Estimates, from a fitted model

For each compound: ML-estimated C_44 [GPa]; ML-estimated highest Raman-active frequency [cm-1]; ML-estimated average volume per atom [Å^3]
Zn0.95Ni0.05F2 | 40.6 523 11.5
Ba0.58Pb0.42SnO3 (barium lead tin oxide) | 87 727 14.0
Al0.8Co6.32W0.264Hf0.616 | 107 355 12.2
Mo0.2Nb0.8Te2 (molybdenum niobium telluride) | 22.8 276 26
Cd0.01Ag0.99TlI2 [I4/mcm] | 8.1 134 33
CoRuO3 | 68 638 10.1
Br2 O27 Sr7 V6 | 30.5 940 14.9
intermetallic Cu0.98Au0.02 | 75 256 11.9
Fe2 Mn3 O12 Ti3 | 71 722 11.0
Rb3NaCr2O8 (rubidium sodium chromium oxide) [No. 164] | 14.3 947 17.4
Li54Mn23Pt23 | 53 413 14.0
LiCuCl3 (lithium copper chloride) | 8.1 404 20
Cs3P | 4.11 168 43
TaAg7PtS7 (tantalum silver platinum sulfide) | 13.2 389 20
intermetallic Ce0.9Lu0.1 | 21.4 185 33
O4 Sb1 Sc1 [No. 152] | 96 795 11.6
Cu0.95Au0.05 | 74 257 12.0
Al0.81Sc0.19N | 103 810 10.9
Ca0.98Zn0.02O2Ag2 | 25.1 518 15.1
intermetallic Pd0.99Fe0.01 | 78 215 14.8
intermetallic MnOs2 | 206 255 13.7
Be0.04Zn0.96O (beryllium zinc oxide) [No. 186] | 42.6 629 11.8
Br10 Rb1 Ru3 | 7.7 277 29
Rb2AgBiCl6 (rubidium silver bismuth chloride) | 7.9 276 30
TlCaF3 | 22.4 403 17.3
Zr0.85Ti0.15F4 (zirconium titanium fluoride) | 35.1 689 12.9
Ta0.74Ru0.26 [Im-3m] | 89 235 16.7
KCl0.4I0.6 | 4.78 141 39
Al4 Co8 Eu1 Pr3 Sn4 | 60 341 18.2
W2MnSi2 (tungsten manganese silicide) | 142 500 13.5
CoN1.8Ge0.2 | 75 959 10.0
Ba3GdCu3 | 7.9 159 33